Cu on GaAs(001) / ML-r²SCAN / interfacial energy per unit area (γ_int) 1.19 J m-2
gallium antimonide (110) with a beryllium overlayer / ML-r²SCAN / interfacial energy per unit area (γ_int) 1.65 J m-2
3C-SiC(001) with an AuCu overlayer / ML-r²SCAN / interfacial energy per unit area (γ_int) 1.25 J m-2
gallium phosphide (110) with a hafnium carbide overlayer / ML-r²SCAN / interfacial energy per unit area (γ_int) 0.72 J m-2
zinc oxide (0001) with a LaPb₃ overlayer / ML-r²SCAN / interfacial energy per unit area (γ_int) -1.85 J m-2
aluminum nitride (101̄0) with an YGa overlayer / ML-r²SCAN / interfacial energy per unit area (γ_int) 1.51 J m-2
ScZn12 on SiGe(001) / ML-r²SCAN / interfacial energy per unit area (γ_int) 0.80 J m-2
zinc oxide (101̄0) with a zirconium trialuminide overlayer / ML-r²SCAN / interfacial energy per unit area (γ_int) -1.96 J m-2
Zr5Si3 on 3C-SiC(001) / ML-r²SCAN / interfacial energy per unit area (γ_int) 1.99 J m-2
InGaAs₂(110) with a Ti₂AlN overlayer / ML-r²SCAN / interfacial energy per unit area (γ_int) -0.42 J m-2
gallium antimonide (001) with a ScRh overlayer / ML-r²SCAN / interfacial energy per unit area (γ_int) 0.51 J m-2
SiGe(001) with a platinum dibismuthide overlayer / ML-r²SCAN / interfacial energy per unit area (γ_int) 0.57 J m-2
beryllium telluride (110) with a dinickel boride overlayer / ML-r²SCAN / interfacial energy per unit area (γ_int) 1.53 J m-2
InGaAs₂(110) with a MoIr overlayer / ML-r²SCAN / interfacial energy per unit area (γ_int) 1.22 J m-2
HfRu on AlGaAs2(001) / ML-r²SCAN / interfacial energy per unit area (γ_int) 1.13 J m-2
diamond(001) with a tungsten diboride overlayer / ML-r²SCAN / interfacial energy per unit area (γ_int) 4.32 J m-2
Ti3Rh5 on ZnO(0001) / ML-r²SCAN / interfacial energy per unit area (γ_int) -0.51 J m-2
SiGe(110) with an YNi₃ overlayer / ML-r²SCAN / interfacial energy per unit area (γ_int) -0.37 J m-2
InGaP₂(001) with a chromium overlayer / ML-r²SCAN / interfacial energy per unit area (γ_int) 0.97 J m-2
YRh2 on InAs(110) / ML-r²SCAN / interfacial energy per unit area (γ_int) 0.16 J m-2
InAlP₂(001) with a CaAl₂ overlayer / ML-r²SCAN / interfacial energy per unit area (γ_int) -0.25 J m-2
β-Ga₂O₃(100) with a holmium overlayer / ML-r²SCAN / interfacial energy per unit area (γ_int) -6.92 J m-2
MgLa on AlP(001) / ML-r²SCAN / interfacial energy per unit area (γ_int) -1.03 J m-2
3C-SiC(001) with a Ti₃Cu₄ overlayer / ML-r²SCAN / interfacial energy per unit area (γ_int) 1.06 J m-2